Surrogate-model predictions

surrogate HSE06 run on MgO [#225], pair made of a substitutional Na impurity at the Mg site and a substitutional Nb impurity at the Mg site (NaMg–NbMg) (remark: shallow levels aren't counted) finished: charge-state transition level (2+/+) referenced to the VBM = 2.95 eV
surrogate HSE06 run on monoclinic HfO2 [P21/c], C on O's site next to Ni on Hf's site finished: complex binding energy for C_O⁶⁺ + Ni_Hf²⁻ → (C_O–Ni_Hf)⁴⁺ (positive = bound) = 4.2 eV
ML-estimated HSE06 run on ordered Hf0.5Zr0.5O2 [#7], pair made of a substitutional P impurity at the Hf site and a substitutional Ti impurity at the Hf site (PHf–TiHf), ordered alloy finished: complex binding energy for P_Hf⁺ + Ti_Hf⁰ → (P_Hf–Ti_Hf)⁺ (positive = bound) = 0.39 eV
surrogate HSE06 run on diamond cubic Si, pair made of a substitutional As dopant and vanadium in an interstitial position finished: complex binding energy for p-type limit, E_F = E_v (positive = bound) = -0.7 eV
ML-predicted HSE06 run on SiC [#216], diffusion of Si-site Fe via Si vacancies, 3C, q=+1 finished: migration barrier = 5.8 eV
ML-predicted HSE06 run on monoclinic ZrO2 [#14], pair made of a substitutional C impurity at the O site and a missing Zr atom (CO–VZr) finished: complex binding energy for C_O²⁻ + V_Zr⁴⁻ → (C_O–V_Zr)⁶⁻ (positive = bound) = -1.48 eV
ML-predicted HSE06 run on α-quartz SiO2 [P3221], Cu on Si's site next to Sr on Si's site finished: complex binding energy for E_F = E_v + E_g/2 (positive = bound) = 0.11 eV
ML-HSE06 run on InGaZnO4 [P2/m], As on Zn's site next to Be on In's site, an ordered alloy finished: complex binding energy for As_Zn⁺ + Be_In⁻ → (As_Zn–Be_In)⁰ (positive = bound) = 0.55 eV
ML-estimated r2SCAN run on CoSi2 [#225], diffusion of Co-site Ca via Co vacancies, fluorite-type finished: migration barrier = 2.68 eV
estimated HSE06 run on cubic Sc2O3 [Ia-3], Hf on Sc's site next to Se on O's site (remark: shallow levels aren't counted) finished: charge-state transition level (0/−) referenced to the VBM = 5.02 eV
ML-HSE06 run on wurtzite AlN [#186], pair made of a substitutional Si impurity at the N site and K in an interstitial position (Si_N–K_i) finished: complex binding energy for p-type limit, E_F = E_v (positive = bound) = -1.07 eV
ML-HSE06 run on rhombohedral LaAlO3, pair made of a substitutional Ga impurity at the La site and a substitutional Sr impurity at the La site (GaLa–SrLa) (remark: shallow levels aren't counted) finished: charge-state transition level (−/3−) referenced to the VBM = 4.7 eV
ML-HSE06 run on wurtzite GaN [P63mc], Mg on Ga's site next to Se on N's site finished: complex binding energy for n-type limit, E_F = E_c (positive = bound) = 0.62 eV
ML-HSE06 run on cubic BAs [#216], pair made of a substitutional Ga impurity at the As site and Na in an interstitial position (Ga_As–Na_i) finished: complex binding energy for Ga_As⁻ + Na_i⁺ → (Ga_As–Na_i)⁰ (positive = bound) = 0.78 eV
ML-estimated HSE06 run on beta-Ga2O3, pair made of a substitutional Ta impurity at the Ga site and a substitutional Ta impurity at the Ga site (TaGa–TaGa) finished: complex binding energy for Ta_Ga⁰ + Ta_Ga⁺ → (Ta_Ga–Ta_Ga)⁺ (positive = bound) = 0.45 eV
ML-HSE06 run on β-Si3N4, pair made of a substitutional C impurity at the Si site and a substitutional Ca impurity at the Si site (CSi–CaSi) finished: complex binding energy for neutral pair from neutral constituents (positive = bound) = 1.8 eV